Output of a DFT surrogate for possibly hypothetical materials.

With ML-r2SCAN, we obtain for the (110) surface plane of ZnCu2GeS4 [No. 31] a directionally averaged tensile surface stress of -0.35 N/m.